README: all listed values are machine-learned estimates of what the stated method would give and should not be cited as calculations or measurements. Some random noise has been added.

Method: surrogate r2SCAN; property: work of separation (relaxed, with the impurity staying on whichever surface gives the lower energy); structure: CuAu(101) deposited over Ti at a dose of 7.5e14 cm^-2 on anti-CdI2-type Nb2C(01-11) (remark: not checked against measurements); value: 3.3 J/m2.
Modelling the InV complex in Si after capturing an extra Na atom between lattice sites (remark: all defects neutral) with surrogate HSE06, one finds that the stepwise interstitial binding energy is 1.7 eV.
For the interface segregation energy of the Y (hcp)/Si(001) heterointerface hosting an interstitial Hf atom (remark: an idealized interface), surrogate r2SCAN yields -1.58 eV.
The entry for the Bi_Si substitutional defect at the interface between ZrW2 and Si(001) (remark: an idealized interface) records the surrogate r2SCAN segregation energy as -1.3 eV.
For Ag(111) on Zr-ended orthorhombic perovskite-type CaZrO3(010) with 1/3 ML of Mn between them (remark: not checked against measurements), we find the surrogate r2SCAN relaxed film-substrate work of separation to be 1.2 J/m².
If you need the relaxed interfacial work of separation for Cu(001) on TaB(111) (CrB structure) with H at 1/4 monolayer coverage where the two meet (remark: not checked against measurements), surrogate r2SCAN gives 2.56 J/m2.
This section concerns Cl on the Se sublattice as a nearest neighbour of a vacancy on the Se sublattice in monolayer MoSe2 (remark: all defects neutral), whose pair binding energy in surrogate HSE06 is 1.17 eV.
